Learned estimates of DFT results (not first-principles results).

Ba₂V(BO₃)₂ (space group C2/m) by ML-HSE06, on the structure from r2SCAN+U => electronic permittivity 3.36
CsRb3Lu4O8 (space group R-3m) by ML-DFT-HSE06 => electronic permittivity 3.44
AgTmTeSe (space group I2₁2₁2₁) by ML-DFT-HSE06 => electronic permittivity 7.83
TiSi5O12 (space group C2) by ML-DFT-r2SCAN => electronic permittivity 2.46